In place of calculations or measurements, all entries below give a machine-learned model's estimate of what the named method would yield. Some random noise has been added.

With the estimated r2SCAN functional, the best-site segregation energy for Ru at an interstitial site at the interface of Si(111) with an overlayer of Gd$_{5}$Si$_{3}$ (remark: an idealized interface) works out to -2.8 eV.
The estimated HSE06 prediction for the neutral-interstitial binding energy of an interstitial Hf atom bound to a monovacancy with one Sb substituted in its first shell in diamond cubic Si is 3.1 eV.
For the binding energy Eb (neutral defects, positive means attraction) of the Co_{Si}–Zr_{Si} complex in zinc-blende SiGe (No. 216, alloy in an ordered configuration), estimated HSE06 yields 1.3 eV.
Q: What is the estimated r2SCAN segregation energy (final minus initial energy as the dopant leaves the semiconductor interior for the best interface site) for an interface between NiSi and SiGe(110) containing the Sc interstitial (remark: an idealized interface)? A: -1.9 eV.
For Zn(0001) in contact with TaB(111) across an interface containing H at 4.9 atoms per nm² (remark: this method has passed no lab check, and failed one on pairs that react), the relaxed work of adhesion at the estimated r2SCAN+rVV10 level of theory is 1.7 J m⁻².
The estimated r2SCAN segregation energy (negative when the best interface site is more stable than a site inside the semiconductor) for the CuSe$_{2}$/Ge(111) heterointerface hosting interstitial Pd (remark: an idealized interface) is about -1.2 eV.
[estimated r2SCAN] The separation energy per unit area (after relaxation, impurity kept on the side that minimizes the energy) for the Ta(110)/bixbyite-structured In$_{2}$O$_{3}$(110) junction incorporating 0.56 ML of B (remark: not checked against measurements) is 2.48 J m⁻².
For Sn(100) on B-ended ScB$_{2}$(11$\bar{2}$1) with 1/2 ML of Cl where the two meet (remark: not checked against measurements), the film-substrate work of separation (including relaxation, with the impurity remaining on the surface where it is more stable) expected from estimated r2SCAN is 0.5 J m⁻².
The estimated HSE06 functional places the binding energy (> 0 is attractive) for neutral pair from neutral constituents for the $\mathrm{B_{i}}$–$\mathrm{Ba_{La}}$ center in rhombohedral LAO (R$\bar{3}$c) at 5.02 eV.
The relaxed work of separation (cost per unit area of detaching the film, with the impurity on the more favourable face) that estimated r2SCAN assigns to the interface between NiAl(110) and Ni$_{2}$Si(210) containing B at 10.5 atoms per nm² (remark: not checked against measurements) is 2.7 J m⁻².
The binding energy E_b (positive if bound) for neutral defects for B_Si-Ta_Si in elemental silicon-I, according to estimated HSE06, is 1.77 eV.
If estimated r2SCAN+rVV10 is used for the Sn(100)/W$_{2}$C(111) interface after the addition of C impurities at 5.1e14 cm⁻² (remark: this method has passed no lab check, and failed one on pairs that react), the resulting relaxed work of adhesion is 1.6 J m⁻².
The short answer is that the estimated r2SCAN interface segregation energy (referenced to the dopant inside the semiconductor, negative if the best interface site attracts it) for substitutional C on the Ge site at the Ge(100) face beneath a layer of Rh (fcc) (remark: an idealized interface) is about -0.3 eV.
If you need the segregation energy (negative when the best interface site is more stable than a site inside the semiconductor) for an interstitial Zr atom at the boundary between Ge(100) and a film of OsB$_{2}$ (remark: an idealized interface), estimated r2SCAN gives -2.6 eV.
The estimated r2SCAN segregation energy (final minus initial energy as the dopant leaves the semiconductor interior for the best interface site) for Ge occupying one Si site at the plane of contact between Hf$_{2}$Cu and Si(100) (remark: an idealized interface) is about -0.01 eV.
Estimated r2SCAN+rVV10 predicts the relaxed work of separation (impurity left on the energetically preferred surface) for Ta(110) on Sr-ended SrHfO$_{3}$(101) with 1.4e15 Mg atoms per square centimetre where the two meet (remark: this method failed a lab check: a work of adhesion's change between two substrates) to be about 1.3 J m⁻².
